Rough figures, taken from calculations and perturbed at random.

For reference, the approximate HSE06 with spin–orbit coupling VBM of Si$_{0.6875}$Ge$_{0.1875}$Sn$_{0.125}$ relative to Si$_{0.25}$Ge$_{0.75}$ for the Si$_{0.6875}$Ge$_{0.1875}$Sn$_{0.125}$/Si$_{0.25}$Ge$_{0.75}$ heterojunction (substrate: Si$_{0.5}$Ge$_{0.5}$(110)) is -0.3 eV.
Our approximate r2SCAN (VASP, relaxed) estimate of the segregation energy relative to the bulk for sample 1 of the Si/amorphous Ti$_{0.62}$Si$_{0.38}$ junction with Si replaced by Al at site 12 of the film (neighbour shell of 8 Ti and 1 Si) is 0.31 eV.
Here the bulk-to-interface segregation energy ΔE$_{seg}$ (In$_{0.5}$Ga$_{0.5}$As bulk reference) for substitutional Bi on the As or P site at the In$_{0.5}$Ga$_{0.5}$As/InP(001) heterointerface (1.43×10¹⁴ atoms/cm²) is given by approximate r2SCAN meta-GGA as about 0.0 eV.
For vanadium migration by the interstitial mechanism in Y2O3 (Ia-3, bixbyite, charge +2, unpaired electrons: 3), approximate r2SCAN meta-GGA gives the three-dimensional migration energy as about 2.8 eV.
Going by approximate r2SCAN meta-GGA, the E$_{seg}$ (from bulk Ge) for substitutional Sn on Ge or Si sites at the Ge/Si$_{0.25}$Ge$_{0.75}$(001) interface (0.79×10¹⁴ atoms/cm²) (remark: the alloy is an ordered stand-in) should be about -0.1 eV.
Evaluating the CBM of WSe$_2$ relative to TiNBr for WSe2 on TiNBr (remark: unreliable, as it has next to no gap) with approximate r2SCAN+rVV10 with HSE06 band edges gives about 1.63 eV.
System: Al migration by the interstitial mechanism in CaF2 (Fm-3m, fluorite-type, charge +1); functional: approximate r2SCAN meta-GGA; three-dimensional migration energy: about 1.49 eV.
In this work, the work of separation with slabs frozen at the interface geometry for a W$_3$Zr gate on a-HfSiO$_4$ (remark: a learned potential made the glass) at the approximate r2SCAN meta-GGA level is about 1.9 J m⁻².
The complex binding energy for O$_{\mathrm{C}}$′ + P$_{\mathrm{C}}^{×}$ → (O$_{\mathrm{C}}$-P$_{\mathrm{C}}$)′ (> 0 is attractive) for the complex formed by a substitutional P atom and a substitutional O atom in C (No. 227), according to approximate r2SCAN meta-GGA, is about 4.5 eV.
Going by approximate r2SCAN (Ansatz, on a learned potential's structure, grain ang: 15, mesh ang: 32, relaxed ang: 10), the GB segregation energy E$_{seg}$ per defect for the (11$\bar{2}$3) ruthenium grain boundary containing an interstitial sulfur impurity in cavity 2 should be about -2.54 eV.
